These calculated values have been blurred a little, so none is exact.

The approximate HSE06 value of the metastable transition level below conduction band (+6/+5) for the La-N pair (La_Zr–N_O) in monoclinic HZO (Pc, #7, compositionally ordered alloy) (remark: the host may rearrange around La_Zr–N_O(+6); La_Zr–N_O(+6) may not be converged) is 4.36 eV.
The value we adopt for the approximate r2SCAN (Ansatz, on a learned potential's structure, coarse mesh) segregation energy per defect of the oxygen-decorated Σ5(210) grain boundary of copper (solute in interstice 2, 2-fold supercell) is about -1.28 eV.
Checked the approximate r2SCAN (VASP, unrelaxed) segregation energy from the bulk for the Si0.5Ge0.5/amorphous Ti0.33(Si,Ge)0.67 interface (sample 4) with Se in place of Si at site 1 of layer 4 (neighboring atoms: 1 Ge and 3 Si) and got -0.1 eV.
The approximate PBE0 data give the binding energy (positive if they attract) (Si_Al(+1) + Zn_Al(-1) → Si_Al–Zn_Al(0)) for the Si-Zn pair (Si_Al–Zn_Al) in α-alumina (R-3c, #167) as about 0.6 eV.
The approximate HSE06 prediction for the metastable transition level below conduction band (+1/0) of the N-Ti pair (N_O–Ti_Zr) in monoclinic zirconia is about 3.7 eV.
For a vertical CaI2/PtSe2 heterostructure of monolayers (remark: this method failed a lab check: barrier for holes), the approximate r2SCAN+rVV10 with HSE06 band edges hole barrier from the lower sheet into the upper is about 1.24 eV.
[approximate r2SCAN+rVV10 with HSE06 band edges] The conduction offset (film less substrate) for an As2S3(010) (P2_1/c)/MgTe2(110) (Pa-3) heterostructure is -0.3 eV.
Turning to Hf_i migration in fluorite-type calcium fluoride (q=+2, unpaired electrons: 2), the approximate r2SCAN migration barrier (in all three dimensions) amounts to 3.0 eV.
We report the approximate r2SCAN+rVV10 with HSE06 band edges valence offset (film less substrate) for a ZnS(110) (F-43m)/KAs(001) (P2_12_12_1) heterostructure as -2.8 eV.
For the metastable transition level above valence band (-1/-2) for the Cd-vacancy pair (Cd_Ga–V_Ga) in wurtzite gallium nitride (remark: Cd_Ga–v_Ga can rearrange into a lower defect), the approximate HSE06 value is 1.7 eV.
Turning to the Mg-vacancy pair (Mg_Al–V_La) in rhombohedral perovskite lanthanum aluminate (remark: the host may rearrange around Mg_Al–v_La(0)), the approximate HSE06 binding energy (positive if they attract) (between neutral defects) amounts to 1.45 eV.
Density functional theory with approximate HSE06 puts the binding energy (positive if they attract) (between neutral defects) for the Si-vacancy pair (Si_As–V_As) in c-boron arsenide (remark: Si_As–v_As(0) can rearrange into a lower defect; v_As(0) can rearrange into a lower defect) at about 1.1 eV.
Modelling Te incorporated on As or P sites at the In0.5Ga0.5P/GaAs(001) heterojunction interface (at a coverage of 1.56 × 10¹⁴ atoms cm⁻²) with approximate r2SCAN, one finds that the segregation energy (from the interior of GaAs) is 0.01 eV.
For the migration barrier (within the (0 0 1) plane) of Ru_i migration in wurtzite gallium nitride (q=+2) (remark: At the highest saddle the closed shell isn't the lowest electronic state; If the spin changes on the way, to 2 unpaired electrons, the barrier in r2SCAN could be as low as 2.25 eV; If the spin changes on the way, to 2 unpaired electrons, the barrier in HSE06 could be as low as 2.46 eV), approximate r2SCAN yields 2.4 eV.
The approximate HSE06 functional places the transition level above valence band (+1/-1) for Si on Al's site next to Y on Al's site in alpha-Al2O3 (R-3c) at 6.5 eV.
Note on Sc incorporated on Al or Ga sites at the Al0.25Ga0.75As/GaAs(001) heterojunction interface (at a coverage of 1.56 × 10¹⁴ atoms cm⁻²): segregation energy (from the interior of GaAs) with approximate HSE06 is about -0.01 eV.
For migration of the Ni_Ti–V_Ti pair in hcp titanium, the solute-vacancy binding energy (positive if they attract) at the approximate r2SCAN level of theory is about 0.0 eV.
